Machine-learning estimates, not calculations

We ran ML-estimated HSE06 on a complex of C in place of one O atom and Ga at an O site in alpha-quartz SiO2 (space group P3221) (remark: shallow levels aren't counted) and found that its transition level above valence band (-2/-3) is 7.03 eV.
When Si occupying one O site as a nearest neighbour of a single Co interstitial in monoclinic HfO2 is calculated with ML-predicted HSE06 (remark: shallow levels aren't counted), the transition level for +3/+2 relative to the VBM is 2.44 eV.
When a Ta_C substitution paired with a Zn_C substitution in 3C-SiC (space group F-43m) is calculated with ML-predicted HSE06 (remark: shallow levels aren't counted), the transition level above valence band (+1/0) is 1 eV.
When K at an interstitial site next to one As atom in place of a host N atom in wurtzite AlN is calculated with ML-estimated HSE06 (remark: shallow levels aren't counted), the +2/+1 charge-state transition energy above the VBM is 0.81 eV.
When one Y atom in place of a host Ga atom next to a vacancy on the N sublattice in wurtzite GaN (space group P63mc) is calculated with ML-estimated HSE06 (remark: shallow levels aren't counted), the transition level above valence band (+3/+2) is 0.33 eV.
We ran surrogate HSE06 on Zr at a site normally held by Al directly beside Sn occupying one Al site in θ-Al2O3 (remark: shallow levels aren't counted) and found that its ε(0/-1) − E_V is 5.71 eV.
We ran ML-predicted HSE06 on a nearest-neighbor pair of a missing oxygen atom and phosphorus replacing a zirconium atom in monoclinic ZrO2 (remark: shallow levels aren't counted) and found that its transition level for -2/-3 relative to the VBM is 4.88 eV.
When substitutional N on the C sublattice paired with a Cr_i interstitial in C (space group Fd-3m) is calculated with ML-predicted HSE06 (remark: shallow levels aren't counted), the thermodynamic charge transition level (+1/0) from the valence band is 3.59 eV.
We ran ML-estimated HSE06 on the 1NN complex of W substituting for In with P on the O sublattice in c-In2O3 (remark: shallow levels aren't counted) and found that its ε(+4/+2) referenced to the valence band edge is 0.85 eV.